# Machine-learning estimates for known or invented materials

According to ML-r2SCAN+rVV10 with HSE06 band edges, a vacant indium site in LuInS₃ (R3m) (at the defect's most favorable μ limit) (remark: further charges may be stable) has an E_form (E_F at midgap) of 2.34 eV. According to ML-r2SCAN+rVV10 with HSE06 band edges, a vacant tin site in Ca₄SnSe₂S₃ (P4/nmm) (at the defect's most favorable μ limit) (remark: further charges may be stable) has an E_form (E_F at midgap) of -0.19 eV. At the ML model of the study of a defect (r2SCAN, against HSE06's band edges, with one trapped carrier's self-interaction removed) level, a zinc-for-nitrogen substitution in chalcopyrite BeSnN₂ (remark: further charges may be stable) shows a defect formation energy for a midgap Fermi level, minimized over the allowed atomic chemical potentials of 3.88 eV. According to ML-r2SCAN+rVV10 with HSE06 band edges, Se on La's site in La2AgInSe5 (Cmc21) (in the growth that favours it most) (remark: further charges may be stable) has an E_form (E_F at midgap) of 1.45 eV.